CsTl(HNO3)4(NO3)2 (P1) | ML-r2SCAN+rVV10 | shear modulus: 6.1 GPa
Be2GaPN4 (I-42m) | ML-r²SCAN | shear modulus: 173 GPa